Output of a DFT surrogate for real and hypothetical materials (not simulated directly):

amorphous titanium tantalum silicon oxide (Ti₀.₅₅Ta₀.₂₉Si₀.₁₆O₂.₁₄₅) by ML-r²SCAN+rVV10 (remark: a learned potential made the glass) -> mean cationic coordination number ⟨CN⟩ 5.24
tetragonal BaHgP₄Sn₂ (I4̄, tetragonal) by ML-r2SCAN -> B/G 2.05
cubic EuIn₃ (Pm3̄m, cubic) by ML-r2SCAN -> density of states at the Fermi level with spin-orbit coupling 0.65 per eV per atom
Sr6Be2At3HN4 (P1) by ML-r²SCAN + spin-orbit coupling -> spin splitting ΔE_VB 7.43 meV
rhombohedral O₆Sr₄Ti (R3̄c, rhombohedral) by ML-HSE06 -> estimated min. direct gap (incl. SOC) 4.67 eV
monoclinic Ca₂FeGaPd₁₃Zn (P2₁/m, monoclinic) by ML-r2SCAN (remark: probably metallic, and in good metals electrons carry most of the heat) -> κ_ph,min 0.758 W/mK
AsAuSe (P3m1) by ML-r²SCAN+rVV10 -> absorption cross section per particle volume (C_abs/V) for a small sphere immersed in water, 400 to 700 nm 12.3 μm²/μm³
monoclinic Al₂Bi₂Ca (P2₁/m, monoclinic) by ML-r²SCAN+rVV10 -> SOC-corrected formation energy -0.27 eV/atom
monoclinic EuF₁₅Gd₂Sn₃ (C2, monoclinic) by ML-r²SCAN + spin-orbit coupling -> spin splitting ΔE_VB 1.53 meV
tetragonal AgIn₄Te₂ (P4₂/mnm, tetragonal) by ML-r2SCAN -> E_coh per atom 2.58 eV/atom
AgTi2(TaO4)3 (R-3c) by ML-r2SCAN -> vibrational free energy F_vib at T = 298 K 34 meV/atom
Ni2PtSi (Pmc21) by ML-r2SCAN -> zero-point energy 38.2 meV/atom